Estimated by a model fitted to DFT

At the ML-estimated r2SCAN level, the P interstitial carrying total charge +3 in monoclinic HfO2 shows a diffusion barrier of 2.63 eV.